These calculated values have been blurred a little, so none is exact

wurtzite GaN, B on Ga's site next to Ca on Ga's site | approximate HSE06 | (+1/0) level measured from the valence band maximum: 0.02 eV
bixbyite In2O3, vacancy of In next to a vacancy of O | approximate HSE06 (remark: the host may rearrange around v_In–v_O(+3); the host may rearrange around v_In–v_O(+2)) | energy of the +3/+2 transition above the valence band top: 0.54 eV
monoclinic HfO2 in P21/c, H interstitial beside Ta replacing a Hf atom | approximate HSE06 | binding energy (positive if they attract) (Fermi level at mid-gap): 0.13 eV
4H-SiC, complex of substitutional Sc on the Si sublattice and an O atom at an interstitial site | approximate HSE06 | ε(-1/-3) above the valence band maximum: 2.83 eV
silicon, Sn on Si's site next to Te on Si's site | approximate HSE06 | neutral binding energy: 0.13 eV
β-Ga2O3, nearest-neighbor pair of interstitial Ga and In on the Ga site | approximate HSE06 | binding energy (positive if they attract) (In_Ga(0) + Ga_i(+1) → In_Ga–Ga_i(+1)): 0.4 eV
β-Si3N4, nearest-neighbour pair of a single B atom replacing Si and one Ti atom in place of a host Si atom | approximate HSE06 | binding energy for E_F pinned at mid-gap: 0.26 eV
zinc-blende GaP in F-43m, tellurium on the phosphorus site beside a silicon atom occupying a gallium site | approximate HSE06 | +2/0 level, VBM-referenced: 1.27 eV
wurtzite ZnO, V_Zn vacancy beside Li replacing a Zn atom | approximate HSE06 (remark: Li_Zn probably holds its hole too weakly here) | energy gain upon Li_Zn(-1) + v_Zn(+1) → Li_Zn–v_Zn(0): 0.76 eV
sapphire (Al2O3), C_O substitutional defect next to La on the Al sublattice | approximate HSE06 (remark: C_O–La_Al(+6) may not be converged; the host may rearrange around C_O–La_Al(+6); C_O(+6) may not be converged) | binding energy of the complex formed via C_O(+6) + La_Al(0) → C_O–La_Al(+6): 2.11 eV
rock-salt MgO, Na at a Mg site beside B replacing a Mg atom | approximate HSE06 | binding energy (positive if they attract) (Fermi level at mid-gap): 0.87 eV
HfZrO4 in Pc, Sr-on-Hf substitution directly beside Al on the Zr sublattice, an ordered alloy | approximate HSE06 (remark: the host may rearrange around Al_Zr–Sr_Hf(0)) | binding energy, neutral complex from neutral partners: 1.18 eV
AlN in P63mc, diffusing Hf interstitials carrying total charge +2, wurtzite | approximate r2SCAN | activation energy for migration (within the (0 0 1) plane): 2.9 eV
hafnon, HfSiO4, Al on Si's site next to B on Si's site | approximate HSE06 (remark: Al_Si–B_Si can rearrange into a lower defect) | complex binding energy with E_F at the conduction band's bottom: -0.2 eV
zinc-blende GaAs in F-43m, substitutional As on the Ga sublattice next to substitutional As on the Ga sublattice | approximate HSE06 | transition level for +3/+2 relative to the VBM: 0.26 eV
monoclinic ZrO2 in P21/c, Ca on Zr's site next to Mg on Zr's site | approximate HSE06 (remark: the host may rearrange around Ca_Zr–Mg_Zr(-2)) | -2/-4 thermodynamic level below the CBM: 2.95 eV